a-Al0.94Ta0.06O1.56 by ML-r²SCAN (remark: a learned potential made the glass) → static dielectric constant 9.2